1. Cs2LiSb in P63/mmc: ML-r2SCAN bandgap (r2SCAN, SOC not included) 1.10 eV
2. MgZr2Cu2O8 in P21/m: ML-r2SCAN bandgap (r2SCAN, SOC not included) 0.81 eV
3. Ca7Sr5Mo4N16 in P21: ML-r2SCAN bandgap (r2SCAN, SOC not included) 2.64 eV
4. PbMnCl4 in C2/m: ML-r2SCAN bandgap (r2SCAN, SOC not included) 3.28 eV
5. In10H10S8 in C2: ML-r2SCAN bandgap (r2SCAN, SOC not included) 1.72 eV
6. Na2ThP2 in P-3m1: ML-r2SCAN bandgap (r2SCAN, SOC not included) 1.76 eV
7. C25H20Cl4O8S4Ba in I-4: ML-r2SCAN bandgap (r2SCAN, SOC not included) 3.12 eV
8. H12C10S2BrNO in P-1: ML-r2SCAN bandgap (r2SCAN, SOC not included) 2.66 eV
9. RbCs4CuAs2 in P63/mmc: ML-r2SCAN bandgap (r2SCAN, SOC not included) 0.53 eV
10. BaPtSeO6 in P312: ML-r2SCAN bandgap (r2SCAN, SOC not included) 2.35 eV
11. LiAs7Br8F18 in Ama2: ML-r2SCAN bandgap (r2SCAN, SOC not included) 3.40 eV
12. Na2AgZrF8 in Cmmm: ML-r2SCAN bandgap (r2SCAN, SOC not included) 1.36 eV